Learned estimates of DFT results for materials that may not exist.

| Crystal | Space group | Method | Estimated electronic band gap [eV] |
|---|---|---|---|
| BaAl2Cl8 | P2/c | ML-HSE06 hybrid DFT | 6.87 |